A fitted model's guesses for possibly hypothetical materials (not calculations):

| Compound | Functional | Shortest distance across [Å] |
|---|---|---|
| Fm-3m Rh2P(111) on Pnma YScO3(110) | ML-r²SCAN+rVV10 | 2.07 |
| CuI(111)B (F4̄3m) on top of Ta₂Si(112) (I4/mcm) | ML-r²SCAN+rVV10 | 2.28 |
| P42/mmc PtS(110) on R-3m Sr3P2O8(0001) | ML-r²SCAN+rVV10 | 2.30 |
| P21/m Pt6Si5(001) on P42/mnm SnO2(100), fit 2 | ML-r²SCAN+rVV10 | 1.61 |
| R-3m SrZrN2(10-14) on C2/m As2Te3(001) | ML-r²SCAN+rVV10 | 1.84 |
| TbZn(100) (Pm3̄m) on top of SnF₄(001) (I4/mmm) | ML-r²SCAN+rVV10 | 2.14 |
| Pnma SrH2(100) on R-3m CaCN2(01-12) | ML-r²SCAN+rVV10 | 2.28 |
| ThSe(100) (Fm3̄m) on top of BP(111)A (F4̄3m), lattice match 2 | ML-r²SCAN+rVV10 | 2.69 |
| CdTe(110) (F4̄3m) on top of PbI₂(0001) (P6₃mc) [4H polytype] | ML-r²SCAN+rVV10 | 3.78 |
| Fm-3m CaF2(111) on Pm-3m CsCl(110), fit 3 | ML-r²SCAN+rVV10 | 2.91 |
| TlI(010) (Cmcm) on top of YPdTi(110) (F4̄3m) | ML-r²SCAN+rVV10 | 2.90 |
| Fm-3m SrF2(110) on R-3m CuAlO2(01-12) | ML-r²SCAN+rVV10 | 1.88 |